Neural-network predictions for materials that may not exist

Compound  Symmetry  System  Functional  Remark  Result
Cs2In2AgCl9  P41212  -  ML-r2SCAN+rVV10  -  me* 0.48 m_0
Tl in Mo at 750 K  -  -  ML-r2SCAN  -  Gibbs energy of GB segregation -1.33 eV
β-In0.25Ga1.75O3/β-AlIn0.25Ga0.75O3 on β-Al0.25Ga1.75O3(010)  -  -  an ML model of a dielectric-dependent hybrid + SOC  this method failed a lab check  valence band lineup (β-In₀.₂₅Ga₁.₇₅O₃ measured from β-AlIn₀.₂₅Ga₀.₇₅O₃) 0.05 eV
F3Mn2Ga9  Immm  neutral Ga vacancy, Ga-rich  ML-r2SCAN  -  formation energy 0.15 eV
AgBaPO₄  P2₁/c, monoclinic  -  ML-r2SCAN  -  ΔEf -2.41 eV atom⁻¹
a-Si₁₂.₈Ta₈.₃W₇.₂Ga₁.₅O₇₀.₂  -  -  ML-r2SCAN+rVV10  a learned potential made the glass  mass density (ρ) 4.62 g/cm^3
(Tb,Ca)Ox-inserted amorphous SiO₂/HfO₂ (inserted cations: 75% Tb, 25% Ca)  -  -  ML-r2SCAN  a learned potential made the glass; this method failed a lab check; the HfO2 is largely crystalline  shift in threshold voltage -0.559 V
GaAl₃  Pm3̄m, cubic  -  ML-r2SCAN  without LO-TO splitting  highest phonon wavenumber at q = 0 (without LO–TO splitting) 296 cm-1